Estimates for ideal, clean interfaces

Task: estimate the ML-predicted r2SCAN+rVV10 result for Pnma PdSi(101) on P4/mmm CuAu(110).
Answer: work of separation (WoS) 2.7 J/m2

Task: estimate the ML-predicted r2SCAN+rVV10 result for HfGe$_{2}$(010) covered by NbO(100).
Answer: work of separation (WoS) 3.5 J/m2

Task: estimate the ML-predicted r2SCAN+rVV10 result for CoGe$_{2}$(111) covered by SrPd$_{2}$(100).
Answer: work of separation (WoS) 2.6 J/m2

Q: What does ML-predicted r2SCAN+rVV10 give for AlGaN$_{2}$(100) [wurtzite (11-20)] covered by Nb$_{5}$Te$_{4}$(110) (remark: this method failed a lab check: work of separation)?
A: The work of separation (WoS) is 0.9 J/m2.

Task: estimate the ML-predicted r2SCAN+rVV10 result for a Zr(0001)/B-terminated aluminium diboride-type YB$_{2}$(0001) stack (remark: this method has passed no lab check, and failed one on pairs that react).
Answer: interfacial cleavage energy 7.6 J/m2

Task: estimate the ML-predicted r2SCAN+rVV10 result for CuInSe$_{2}$(101) covered by ScTaO$_{4}$(010).
Answer: work of separation (WoS) 0.6 J/m2

Q: What does ML-predicted r2SCAN+rVV10 give for FeAl$_{6}$(100) covered by NbB$_{2}$(10$\bar{1}$1)?
A: The work of separation (WoS) is 2.4 J/m2.

Task: estimate the ML-predicted r2SCAN+rVV10 result for cubic PbTiO$_{3}$(110) covered by ScSe(100) (remark: this method failed a lab check: work of separation).
Answer: work of separation (WoS) 1.8 J/m2